Values estimated by a neural network for real and hypothetical materials (not calculations)

[ML-HSEsol] RaAl21Te29Rh7 (P-1): εs = 12.3
[ML-r2SCAN meta-GGA] Al2SiTe5 (#62): effective hole mass = 0.91 m₀
[ML-r2SCAN+U] Li2Mg3V2O8(OH)2 (P1): shear modulus = 38.4 GPa
[ML-r2SCAN meta-GGA] Ge(SO3)2 (#14): εs = 6.8
[ML-r2SCAN+rVV10] hexagonal AcCl3(10-10) deposited on cubic Si(110) (remark: this method failed a lab check): W_sep = 0.45 J/m²
[ML-r2SCAN meta-GGA] manganese rhenium nitride MnReN (#186): bulk modulus = 245 GPa
[ML-r2SCAN+U] corundum-type Cr2O3 (remark: without LO-TO splitting): highest-frequency Γ mode without LO–TO splitting = 682 cm⁻¹
[ML-r2SCAN+U and HSE06] Tl2NiGeO6 (#14): εs = 18.8
[ML-HSE06 hybrid DFT] SrCaSn(PO4)2(001) (#11), from the bulk band edges: ionization potential (IP) = 6.51 eV
[ML-HSE06 hybrid DFT] Ba3Ga2Pd2Rh2Au2 (#12): estimated band gap = 0.00 eV
[ML-r2SCAN+rVV10] a-In0.14Ge0.31As0.22Se0.33 (remark: a learned potential made the glass): ρ = 5.18 g/cm^3
[ML-r2SCAN meta-GGA] InAlAs2(110)/ZrGa interface: specific interfacial energy = 0.18 J/m²
[ML-r2SCAN meta-GGA] La5GeSi2 (#140): heat of formation = -0.72 eV/atom
[ML-HSE06 hybrid DFT] NaLiHfGeO5 (#4): estimated band gap = 5.49 eV
[ML-r2SCAN meta-GGA] Mn-Al-Zn-Sn compound Mn5Al6Zn4Sn5 (#8): estimated band gap = 0.00 eV
[ML-HSE06 hybrid DFT] a-As–Te (70 at.% As and 30 at.% Te) (remark: a learned potential made the glass): estimated electronic band gap ignoring tail states = 1.44 eV
[ML-r2SCAN with HSE06's shift] a-Ti0.81Hf0.19O2 (remark: a learned potential made the glass; this method failed a lab check): estimated Tauc bandgap Eg = 4.06 eV
[ML-HSEsol] magnesium bismuth arsenide Mg6Bi3As (#206): εs = 15.4
[ML-r2SCAN+rVV10] Cs3TeF (Pm-3m), (211) surface: ionization potential (IP) = 2.64 eV
[ML-r2SCAN meta-GGA] a-SiO2/a-HfO2 interface with Pr–Ga oxide interlayer (cation ratio 75:25) (remark: a learned potential made the glass; this method failed a lab check; the HfO2 is largely crystalline): Vth change = -0.487 V
[ML-HSE06 + SOC] InAs0.125P0.75Sb0.125/InP, coherently strained to (001)-oriented InP (remark: this method failed a lab check): conduction band offset (InP relative to InAs0.125P0.75Sb0.125) = 0.14 eV
[ML-r2SCAN with HSE06 band edges] strontium nickel hydride SrNiH6 (#166), Vac_{H} (remark: further charges may be stable): trap level Et − Ev (0/+) = 1.80 eV
[ML-r2SCAN meta-GGA] film of crystalline Hf3V on a-HfSiO4 (remark: a learned potential made the glass; this method failed a lab check): effective workfunction Φ_eff = 3.92 eV
[ML-r2SCAN meta-GGA] barium zinc neodymium oxide Ba2ZnNd6O12 (#2): εs = 25.7